Values estimated by a neural network for known or invented materials:

Calculations on a neutral S vacancy in RbNdS2 (space group R-3m) (S-rich) with ML-r²SCAN+rVV10 yield a formation energy of 5.11 eV.